Estimated by a model fitted to DFT

RuAl(100)/CaSc2O4(001) by ML-estimated r²SCAN+rVV10 (remark: this method failed a lab check: work of separation) => work of separation (WoS) 1.99 J m⁻²
Ba2Nb5O9(001)/Ca2Si(100) by ML-estimated r²SCAN+rVV10 (remark: this method failed a lab check: work of separation) => work of separation (WoS) 1.83 J m⁻²
Hf3Ge2(100)/Ta2N(10-10) by ML-estimated r²SCAN+rVV10 => work of separation (WoS) 4.63 J m⁻²
Pd(100)/PtSb(10-10) by ML-estimated r²SCAN+rVV10 => work of separation (WoS) 2.81 J m⁻²
Ba2BiSbO6(0001)/Al4C3(0001) by ML-estimated r²SCAN+rVV10 => work of separation (WoS) 0.73 J m⁻²
LiCl(100)/Bi2O2Te(112) by ML-estimated r²SCAN+rVV10 => work of separation (WoS) 0.33 J m⁻²
Fe(110) on SrF2(110) (fluorite structure) by ML-estimated r²SCAN+rVV10 (remark: this method failed a lab check: a work of adhesion's change between two substrates) => interfacial cleavage energy 0.63 J m⁻²
Ge(110)/SrAu2O4(110) by ML-estimated r²SCAN+rVV10 => work of separation (WoS) 2.62 J m⁻²